Estimates from a network trained on simulations for real and hypothetical materials.

compound	symmetry	theory	ρ_0λ product [×10⁻¹⁶ Ω m²]
Sc4Ru2SiIn	R-3m	ML-r2SCAN	18.3